1. C2/m As2Te3(001) on R-3c Al2O3(01-12), fit 4: ML-r2SCAN+rVV10 with HSE06 band edges VBO (As2Te3 − Al2O3) 3.19 eV
2. CaF2(111) with a HfSiO4(101) overlayer: ML-r2SCAN+rVV10 with HSE06 band edges VBO (HfSiO4 − CaF2) 2.49 eV
3. Ge(110) with an InPS4(100) overlayer, lattice match 3: ML-r2SCAN+rVV10 with HSE06 band edges VBO (InPS4 − Ge) -1.97 eV
4. cubic LaAlO3(100) with a Se(10-10) overlayer: ML-r2SCAN+rVV10 with HSE06 band edges VBO (Se − LaAlO3) 1.59 eV
5. R-3m RbSmS2(0001) on R-3c Ga2O3(0001): ML-r2SCAN+rVV10 with HSE06 band edges (remark: 4f levels left out) VBO (RbSmS2 − Ga2O3) 2.62 eV
6. Si3Ge(110) [diamond structure (100)] with a hexagonal CuAlO2(10-10) overlayer: ML-r2SCAN+rVV10 with HSE06 band edges VBO (CuAlO2 − Si3Ge) -1.57 eV
7. Ibam SiS2(010) on I-42d CuGaS2(110): ML-r2SCAN+rVV10 with HSE06 band edges VBO (SiS2 − CuGaS2) -1.18 eV
8. trigonal SiO2(10-11) with an YSF(0001) overlayer, lattice match 2: ML-r2SCAN+rVV10 with HSE06 band edges VBO (YSF − SiO2) 2.37 eV
9. tetragonal BaTiO3(110) with a SrN2O6(100) overlayer: ML-r2SCAN+rVV10 with HSE06 band edges VBO (SrN2O6 − BaTiO3) -1.76 eV
10. P3221 SiO2(10-10) on P4/nmm LaCuOS(102): ML-r2SCAN+rVV10 with HSE06 band edges VBO (SiO2 − LaCuOS) -3.69 eV
11. PbTe(100) with a CaZrO3(010) overlayer: ML-r2SCAN+rVV10 with HSE06 band edges VBO (CaZrO3 − PbTe) -2.92 eV
12. RbN3(101) with a DyCl3(010) overlayer: ML-r2SCAN+rVV10 with HSE06 band edges (remark: 4f levels left out) VBO (DyCl3 − RbN3) -2.36 eV
13. tetragonal BaTiO3(100) with a GeS(100) overlayer: ML-r2SCAN+rVV10 with HSE06 band edges VBO (GeS − BaTiO3) 2.45 eV
14. SnF3(100) with a Nb2O5(001) overlayer: ML-r2SCAN+rVV10 with HSE06 band edges VBO (Nb2O5 − SnF3) -0.86 eV
15. I-42d CuGaTe2(110) on Fm-3m SrO(100): ML-r2SCAN+rVV10 with HSE06 band edges VBO (CuGaTe2 − SrO) 1.75 eV
16. SnSb2Te4(0001) with a SrO(100) overlayer: ML-r2SCAN+rVV10 with HSE06 band edges VBO (SrO − SnSb2Te4) -0.70 eV
17. Mg2Sn(110) with a ZnSiO3(100) overlayer: ML-r2SCAN+rVV10 with HSE06 band edges VBO (ZnSiO3 − Mg2Sn) -4.60 eV
18. tetragonal BaTiO3(100) with a CaF2(110) overlayer: ML-r2SCAN+rVV10 with HSE06 band edges VBO (CaF2 − BaTiO3) -2.73 eV
19. SrZn2P2(0001) with a Ba2TiO4(001) overlayer: ML-r2SCAN+rVV10 with HSE06 band edges VBO (Ba2TiO4 − SrZn2P2) -2.58 eV
20. LaTaO4(100) with a Ta3N5(001) overlayer: ML-r2SCAN+rVV10 with HSE06 band edges VBO (Ta3N5 − LaTaO4) 2.53 eV
21. CaSc2O4(100) with a GeSe(001) overlayer: ML-r2SCAN+rVV10 with HSE06 band edges VBO (GeSe − CaSc2O4) 2.23 eV
22. InP(110) with a RhF3(10-14) overlayer: ML-r2SCAN+rVV10 with HSE06 band edges VBO (RhF3 − InP) -1.04 eV
23. Te(10-10) with a MgO(100) overlayer: ML-r2SCAN+rVV10 with HSE06 band edges VBO (MgO − Te) -1.84 eV
24. InN(11-20) with a cubic CdS(100) overlayer: ML-r2SCAN+rVV10 with HSE06 band edges VBO (CdS − InN) -0.50 eV